Learned estimates of DFT results for known or invented materials:

ML-r2SCAN+rVV10 run on cubic VN(100)/orthorhombic SiS₂(010) stack (remark: this method failed a lab check) finished: ideal work of separation = 0.39 J m-2